Estimates, from a fitted model

# ML-estimated Young's modulus [gigapascals]; ML-estimated volume per atom [Å³]
Fe4O: 117 11.45
Ta4GaN3: 332 12.11
MnN0.686C0.294: 239 9.71
Ti7Si45 (space group C2/m): 198 16.02
TiGe: 196 16.14
Zr2GaGe: 182 19.12
Ti0.177Re0.708Cr0.112O0.0018: 317 14.78
AlTb2Se: 106 24.3
Ti0.3Hf0.7C0.97: 442 12.15
PClF8: 15.1 14.60
Zr0.82Nb0.18C: 432 12.69
Ta0.59V0.41C: 502 10.33
BaCaKN: 15.7 37.6
MgVPd2: 137 15.03
Co1.7Sn0.9Ga0.1: 172 14.16
Ti0.82V0.18: 101 16.86
Na4CdP2: 33.6 26.6
Al0.8Ni5.57Pt0.75W0.88 (space group Pm-3m): 252 11.90
Cr2FeN: 294 10.15
Nb0.98Zr0.02N: 395 10.53
Ti2InC0.23S0.77: 159 16.70
Er0.667Yb0.667Lu0.667Si2S0.42O6.58: 179 13.07
Ba0.97La0.03: 13.4 62.1
Zr6GaGeC4: 267 15.23